Estimates for ideal, clean interfaces

## Sb2Te2Se(0001) grown on SrCl2(111)
ML-r2SCAN+rVV10 results
work of separation W_sep: 0.2 J/m^2

## NbSi2(0001) (C40 structure)–Au(001) interface
ML-r2SCAN+rVV10 results
remark: this method has passed no lab check, and failed one on pairs that react
work of separation W_sep: 2.9 J/m^2